Compound & Symmetry & System & Method & Remark & Result \\
\hline
a-Nd₀.₅Tb₀.₅O₁.₂₉N₀.₁₄ on 4H-SiC & - & - & ML-r²SCAN with hybrid band edges & a learned potential made the glass; this method failed a lab check; 4f levels left out & electron barrier -0.11 eV \\
yttrium bismuth thorium telluride YBiThTe₂ & R3m, rhombohedral & (10-11) face & ML-r²SCAN+rVV10 & - & ionization energy 4.68 eV \\
CaTiO₃/PbTiO₃ heterostructure on a (001) BaTiO₃ substrate & - & - & an ML model of a dielectric-dependent hybrid + SOC & this method failed a lab check & hole barrier from the first layer into the second -1.06 eV \\
Sr-Pd-Al compound Sr₃Pd₅Al₆ & Pmmn, orthorhombic & (011) face & ML-r2SCAN & - & surface energy 0.97 J/m² \\
Ba2SrHf2O7 & P3 & (20-21) surface & ML-r2SCAN & - & ionization energy 4.36 eV \\
Si₁₋ₓGeₓ (x = 0.96875)/InₓGa₁₋ₓAs (x = 0.5) heterostructure on a (001) Ge substrate & - & - & ML-HSE06 + SOC & this method failed a lab check & electron barrier from the first layer into the second -0.33 eV \\
Sc-Hg-Pd-Rh compound ScHgPd₃Rh₂ & C222₁, orthorhombic & neutral vacant Rh site (Va_Rh), Rh-rich & ML-r2SCAN & - & formation energy 0.91 eV \\
hexagonal MoN (10-10) on orthorhombic Bi₂GeO₅ (110) & - & - & ML-r²SCAN+rVV10 with HSE06 band edges & this method failed a lab check & electron barrier 0.37 eV \\
Ag-Ga-Mg compound Ag₄Ga₅Mg & P2/m, monoclinic & - & ML-r2SCAN & - & predicted band gap 0.00 eV \\
Si₀.₅₄Al₀.₂₄B₀.₂₂O₁.₇₇ glass & - & - & ML-r²SCAN+rVV10 & a learned potential made the glass & density 2.23 g/cm³ \\
Ge₀.₆₃Mg₀.₃₇OxNy glass (N/(N+O) = 0.4) & - & - & ML-r2SCAN & a learned potential made the glass & formation energy -1.72 eV/atom \\
SrBi2 & P21/m & Bi and Sr on each other's sites, charge: 0 & ML-r²SCAN+rVV10 & - & energy to exchange two nearby atoms 2.22 eV \\
tetragonal InGaSb₂ (100) [zincblende (110)]/monoclinic La₂Si₂O₇ (011) & - & - & ML-r²SCAN+rVV10 with HSE06 band edges & - & valence offset (film less substrate) 2.84 eV \\
NaLi4La3TiF18 & I41/a & - & ML-r²SCAN0 & - & static dielectric constant 8.8 \\
FrBrF₄ & I4/mcm, tetragonal & (100) face & ML-r²SCAN+rVV10 & - & ionization energy 7.16 eV \\
cesium indium fluoride CsInF₃ & Fm-3m, cubic & - & ML-PBE0 & - & static dielectric constant 9.9 \\
AgRu6N4 & P-3 & - & ML-HSE06 & - & predicted band gap 0.00 eV \\
double half-Heusler Ti₂Ni₂InSb & - & Sb antisite on the In site (Sb_In) & ML-r²SCAN with HSE06 band edges & further charges may be stable & transition level above valence band (0/-1) 0.93 eV \\
ZrMoGa & Imma & - & ML-r2SCAN & - & plasma frequency 4.37 eV \\
a-SiO₂/(U,Sr)O_x/a-HfO₂ (U:Sr = 75:25 in the interlayer) & - & - & ML-r2SCAN & a learned potential made the glass; this method failed a lab check; the HfO2 is largely crystalline & threshold shift -0.350 V \\
Pd4PbBi3 & I4/mcm & (310) surface & ML-r²SCAN+rVV10 & - & work function 4.20 eV \\
Ca3Y on amorphous HfO2 & - & - & ML-r2SCAN & a learned potential made the glass & unrelaxed work of separation 3.18 J/m² \\
K2Au & P63/mmc & (10-10) surface & ML-r²SCAN+rVV10 & - & work function 2.14 eV \\
tantalum iridium selenide TaIrSe₄ & P-1, triclinic & (010) face & ML-r2SCAN & - & surface energy 0.12 J/m² \\
ordered ZnSe₀.₇₅S₀.₂₅ & P-43m, cubic & Sᵢ diffusion, path: the easiest & ML-HSE06 on a learned potential's paths & - & migration barrier 0.59 eV \\
Na₃Mg₄Si₄AgH₄O₁₆ & P2₁, monoclinic & Si interstitial (Siᵢ), under the most favorable growth conditions for the defect & ML-r²SCAN with HSE06 band edges & further charges may be stable & formation energy with Fermi level in mid gap 8.04 eV \\
Ti3Pd5 on ZnO(0001) & - & - & ML-r2SCAN & - & interface energy -1.52 J/m² \\
iron sulfide FeS₂ & Pnnm, orthorhombic & Ir substituting for Fe (Ir_Fe) & an ML model of the study of a defect (r²SCAN, against HSE06's band edges) & further charges may be stable & defect's formation energy in mid-gap, under the growth that favours it 0.76 eV \\
amorphous Ge44Si14Te42 & - & - & ML-r²SCAN+D3 & a learned potential made the glass & predicted gap without tail states 1.07 eV \\
strontium magnesium antimonide SrMg₅Sb₄ & P-3m1, trigonal & - & ML-r²SCAN+rVV10 & - & electron effective mass 0.37 electron masses \\
francium yttrium cesium fluoride Fr₂YCsF₆ & Fm-3m, cubic & - & ML-r2SCAN & - & hole mass 6.5 m_e \\
WSeBr₄ & I4, tetragonal & (110) face & ML-r2SCAN & - & ionization energy 6.76 eV \\